In place of calculations or measurements, all entries below give a machine-learned model's estimate of what the named method would yield. Some random noise has been added.

When an overlayer of Sn(100) on rock salt-type BaO(001) with 4.4 B atoms per square nanometre at the buried interface (remark: this method failed a lab check: a work of adhesion's change between two substrates) is treated with estimated r2SCAN+rVV10, the film-substrate work of separation (including relaxation, with the impurity remaining on the surface where it is more stable) is 1.5 J/m².
In estimated HSE06, the binding energy (drop in energy from two distant neutral defects to one neutral pair) associated with a complex of one Ta atom in place of a host W atom and the As-on-S substitution at nearest-neighbour separation in monolayer WS2 is 0.49 eV.
In the estimated r2SCAN description of an interface between PtGa2 and Ge(111) containing the C-on-Ge substitution (remark: an idealized interface), the segregation energy (energy change on moving the dopant from inside the semiconductor to its most stable interface site) is about 0.5 eV.
Estimated HSE06 puts the defect-defect binding energy for the Zn interstitial with interstitial W as its nearest neighbour in wurtzite BeO (remark: all defects neutral) at about 0.1 eV.
The estimated r2SCAN value of the minimum segregation energy (interface minus semiconductor interior, at the most favourable site) for a single Ta interstitial at the buried interface of Lu3Si5-covered Ge(110) (remark: an idealized interface) is -2.31 eV.
The minimum segregation energy (interface minus semiconductor interior, at the most favourable site) for W at an interstitial site at an interface site in the Ta2Si/SiGe(001) stack (remark: an idealized interface), according to estimated r2SCAN, is about -2.5 eV.
Note on the ScPt/Si(111) heterointerface hosting the Cr interstitial (remark: an idealized interface): best-site segregation energy with estimated r2SCAN is about -1.5 eV.
Property: association energy (energy released on pairing, with all species neutral); system: Ca at a site normally held by Si and the Be_Si substitutional defect on neighbouring sites in SiGe, ordered as zinc blende (the real alloy is random); estimated HSE06 value: 0.8 eV.
Entry for a substitutional Hf atom with the W-on-Si substitution as its nearest neighbour in silicon: estimated HSE06 binding energy (cost of moving the two defects far apart, all species neutral) = 2.31 eV.
Question: For an interface holding 1.06 ML of Cr between Au(111) and PdSi(111) (MnP structure) (remark: this method has passed no lab check, and failed one on pairs that react), what is the work of separation (relaxed, with the impurity staying on whichever surface gives the lower energy) in estimated r2SCAN+rVV10? Answer: 3.4 J/m2.
If estimated HSE06 is used for a single Zr interstitial and the Li_i defect side by side in germanium, the resulting binding energy (drop in energy from two distant neutral defects to one neutral pair) is 0.8 eV.
Within the estimated HSE06 approximation, the pair binding energy (energy of the isolated neutral defects minus that of the neutral pair) for a defect pair in Ge (Fd-3m) with substitutional Cl on the Ge site next to Cu at a site normally held by Ge takes the value about 1.39 eV.
The table lists the estimated r2SCAN segregation energy (energy change on moving the dopant from inside the semiconductor to its most stable interface site) for an interstitial Co atom where NiGe meets Ge(111) (remark: an idealized interface) as -2.5 eV.
Density functional theory with estimated HSE06 puts the pairing energy (isolated neutral defects minus neutral pair, positive if bound) for the first-neighbour pair formed by one S atom in place of a host Si atom and a single Zn interstitial in silicon at about 1.59 eV.
